# Predictions of a model fitted to DFT for possibly hypothetical materials

ML-r2SCAN gives a pair of Ga_Si and Si_Ga antisite defects in rhombohedral Fe1 Ga6 Hf6 Si8 Sr3 (R-3m, #166) (charge: 0) a swap energy ΔE_swap for two nearby atoms of 0.06 eV.